Machine-learning estimates, not calculations

compound, space group, system, theory, result
cuprite (Cu2O), -, Sc atom occupying a Cu site next to interstitial Mn, ML-HSE06, binding energy (positive if they attract) (Sc_Cu(+2) + Mn_i(+1) → Sc_Cu–Mn_i(+3)) -0.78 eV
rhombohedral perovskite LaAlO3, -, Ti on Al's site next to a vacancy of La, ML-estimated HSE06, binding energy of the -2 complex 0.63 eV
CuAu-I ordered InGaAs2, -, "Cl_As-V_As complex, an ordered alloy", ML-HSE06, energy released by the reaction Cl_As(0) + v_As(+1) → Cl_As–v_As(+1) 0.32 eV
α-quartz SiO2, -, complex of a Se atom occupying an O site and interstitial Cu, ML-HSE06, binding energy of the pair in charge state -1 0.83 eV
wurtzite AlN, P63mc, W occupying one Al site in the first coordination shell of an extra N atom between lattice sites, ML-estimated HSE06, binding energy (positive if they attract) (W_Al(0) + N_i(-1) → W_Al–N_i(-1)) 2.01 eV
bixbyite In2O3, Ia-3, Cl_O-F_i complex, ML-predicted HSE06, binding energy of the neutral pair 2.31 eV
h-BN, P63/mmc, Nb on B's site next to interstitial Cu, ML-HSE06, defect-pair binding energy for Nb_B(+1) + Cu_i(+1) → Nb_B–Cu_i(+2) 0.06 eV
α-Al2O3, R-3c, substitutional iron on the aluminum sublattice paired with substitutional lanthanum on the aluminum sublattice, ML-HSE06, binding energy when E_F lies at the conduction band's bottom 0.44 eV